Approximate values from a learned model for materials that may not exist (not first-principles results):

At the ML-r2SCAN+rVV10 level, Y4Co2Cu2Se9 (Cmcm) shows a modulus of rigidity of 32 GPa.

According to ML-DFT (r2SCAN), AgCuSc$_{2}$Te$_{4}$ (I-4) has an estimated energy band gap of 1.3 eV.

According to ML-HSE06 with spin–orbit coupling, In0.875Ga0.125As/In0.4375Al0.5625As0.625P0.375 on In0.75Al0.25As(001) (remark: this method failed a lab check) has a conduction band discontinuity ΔE$_{c}$ (positive if higher in the second layer) of 0.9 eV.

At the ML-DFT (r2SCAN) level, Ba$_{3}$Ho$_{5}$WS$_{4}$BrO$_{9}$ (P-1) (remark: without LO-TO splitting) shows a highest-frequency Γ mode without LO–TO splitting of 771 cm^-1.

At the ML-HSE06 with spin-orbit coupling where it matters, over all directions level, Pt3OSe5 (Cm) shows an electron effective mass m* of 0.5 m_0.

According to ML-DFT (r2SCAN), UBW$_{4}$C$_{11}$ (P4/m) has a ρ(300 K) of 46 uOhm cm.

At the ML-DFT (r2SCAN) level, the (101) surface of Pt2AuAl (P4/mmm) shows a surface energy σ of 1.5 J/m2.

At the ML-HSE06 with spin–orbit coupling level, the Si$_{1-x}$Ge$_{x}$ (x = 0.0625)/Si$_{1-x}$Sn$_{x}$ (x = 0.125) interface, coherently strained to (001)-oriented Si$_{0.25}$Ge$_{0.75}$ (remark: this method failed a lab check) shows a conduction band discontinuity ΔE$_{c}$ (positive if higher in the second layer) of 0.2 eV.

According to ML-DFT (r2SCAN), V$_\text{Pd}$ (q = 0) in La$_{4}$Zn$_{2}$Cu$_{2}$Pd$_{15}$Pt (P1) (Pd-rich conditions) has an energy of formation of 0.7 eV.

At the ML-HSE06 with spin–orbit coupling level, the In$_{x}$Ga$_{1-x}$As (x = 0.5)/GaAs$_{1-x}$Sb$_{x}$ (x = 0.125) interface, coherently strained to (110)-oriented GaAs (remark: this method failed a lab check) shows a conduction band discontinuity ΔE$_{c}$ (positive if higher in the second layer) of 0.3 eV.

At the ML-RPBE level, a (11-26) slab of CaBaNi (R-3m) shows a RPBE-calculated hydrogen adsorption energy ΔE_H* of -0.5 eV.

According to ML-DFT (r2SCAN), Se and Fe on each other's sites in FeN2Se2 (C2/m) (charge: 0) has a ΔE for site exchange of a nearby atom pair of 2.9 eV.

At the ML-r2SCAN+rVV10 level, a neutral Sr-site vacancy in SrGaAlSe₄ (#125) (Sr-rich) shows an energy of formation of 7.6 eV.

According to ML-DFT (r2SCAN), a (10-1) slab of Na$_{6}$PbBeSc$_{4}$S$_{12}$ (P2/m) has a surface energy σ of 0.4 J/m2.

At the ML-r2SCAN with HSE06 band edges level, O$_\text{Se}$ in FeSe$_{2}$ (Pnnm) (remark: further charges may be stable) shows an acceptor level (0/−) above E$_{v}$ of 1.0 eV.

According to ML-r2SCAN+rVV10 with HSE06 band edges, the NiAl (110)–ML MoS$_{2}$ interface (remark: this method failed a lab check) has a Schottky barrier height for electrons of 0.6 eV.

At the ML-DFT (r2SCAN) level, Pt$_{2}$HfAl (Fm-3m) shows a free-carrier plasma frequency of 6.2 eV.

At the ML-r2SCAN+rVV10 with HSE06 band edges level, the Os (0001)/NaF (001) interface shows a Schottky barrier height for electrons of 4.8 eV.

According to ML-DFT (r2SCAN), crystalline NbZrC$_{2}$ on a-ZrO$_{2}$, interfacial oxygen 7 nm⁻² (remark: a learned potential made the glass; this method failed a lab check) has an EWF of 3.7 eV.

At the ML-DFT (r2SCAN) level, SiAg7Sn (P4/nbm) shows an estimated energy band gap of 0.0 eV.

At the ML-DFT (r2SCAN) level, ZrCu$_{2}$Zn$_{3}$ (Pmm2) (remark: without LO-TO splitting) shows a highest-frequency Γ mode without LO–TO splitting of 263 cm^-1.

According to ML-r2SCAN+rVV10, Cmcm SnSe(010) on P63/mmc BaAgSb(10-12), fit 2 (remark: this method failed a lab check) has a work of separation (WoS) of 0.6 J/m2.

According to ML-hybrid DFT (HSE06), Cr$_{4}$WO$_{9}$ (R3m) has an estimated energy band gap of 3.0 eV.

At the ML-hybrid DFT (HSE06) level, amorphous Ge$_{7}$Si$_{7}$S$_{86}$ (remark: a learned potential made the glass) shows an estimated E$_{g}$ excluding tail states of 3.3 eV.

At the ML model of the study of adsorption in HSE06 (starting from r2SCAN+rVV10's structures) level, a (110) slab of Cu$_{3}$TaO$_{4}$ (P-43m) shows a HSE06 ΔE$_{ads}$(H) of 0.4 eV.

At the ML-r2SCAN+rVV10 level, a TiTe$_{2}$ (0001) (P-3m1)/Ca$_{4}$P$_{2}$O (001) (I4/mmm) stack, lattice match 2 (remark: this method failed a lab check) shows a work of separation (WoS) of 0.6 J/m2.

At the ML-DFT (r2SCAN) level, Ru$_{2}$Ti$_{3}$GeO$_{12}$ (P-1) shows a modulus of rigidity of 116 GPa.

At the ML-r2SCAN+rVV10 with HSE06 band edges level, Nd$_\text{Ga}$ in InGa$_{2}$Sb$_{3}$ (Cc) (Δμ at the growth limit of lowest defect ΔH$_{f}$) (remark: further charges may be stable) shows a defect formation energy at mid-gap of 2.3 eV.

According to ML-HSE06 with spin–orbit coupling, the In$_{x}$Ga$_{1-x}$As (x = 0.3125)/GaAs interface, coherently strained to (110)-oriented In$_{0.25}$Ga$_{0.75}$As (remark: this method failed a lab check) has a valence band discontinuity ΔE$_{v}$ (positive if higher in the first layer) of 0.0 eV.

According to ML-r2SCAN+rVV10, YSiBr (C2/m) has a free-carrier plasma frequency of 2.5 eV.

At the ML-DFT (r2SCAN) level, the Dy–Se exchange defect in Dy$_{12}$As$_{2}$P$_{6}$Se$_{3}$O (Cm) (charge: 0) shows a ΔE for site exchange of a nearby atom pair of 6.7 eV.

At the ML-hybrid DFT (HSE06) level, the (011) surface of BeTi2O5 (Pmmn) (from the bulk band edges) shows an ionization potential (IP) of 8.1 eV.